Output of a DFT surrogate for real and hypothetical materials (not calculations):

Calculations on TiB₂/GaAs (110) with ML-r2SCAN with HSE06 band edges (remark: this method failed a lab check) yield an electron injection barrier of 0.44 eV.

Calculations on YB12 on ZnTe(110) with ML-r2SCAN with HSE06 band edges (remark: this method failed a lab check) yield an electron injection barrier of 0.91 eV.